Surrogate-model predictions

Within estimated r²SCAN+rVV10, Ta (110) on a Ca2SiO4 (100) substrate (remark: this method failed a lab check: work of separation) is found to have an ideal work of separation (W_sep) of 1 J m-2.
Within estimated r²SCAN+rVV10, Fm-3m Ba2MgWO6(111) on P63/mmc WS2(0001) is found to have an ideal work of separation (W_sep) of 0.6 J m-2.
Fe (100) on an YCuS2 (100) substrate was studied in estimated r²SCAN+rVV10 (remark: this method failed a lab check: work of separation), where its ideal work of separation (W_sep) equals 1.5 J m-2.
ZrGe (001) on a Sr2PdO3 (001) substrate was studied in estimated r²SCAN+rVV10 (remark: this method failed a lab check: work of separation), where its ideal work of separation (W_sep) equals 1.7 J m-2.
I4/mmm Pt2Si(101) on I4/mcm Hf2Si(211) was studied in estimated r²SCAN+rVV10, where its ideal work of separation (W_sep) equals 3.5 J m-2.
Fm-3m Co2FeAl(110) on P4/nmm LaOBr(001) was studied in estimated r²SCAN+rVV10 (remark: this method failed a lab check: work of separation), where its ideal work of separation (W_sep) equals 0.4 J m-2.
Within estimated r²SCAN+rVV10, ZrSi (010) on a KAuO2 (010) substrate (remark: this method failed a lab check: work of separation) is found to have an ideal work of separation (W_sep) of 0.3 J m-2.
Within estimated r²SCAN+rVV10, ThNi2 (0001) on a TaN (10-10) [P-6m2] substrate is found to have an ideal work of separation (W_sep) of 2.9 J m-2.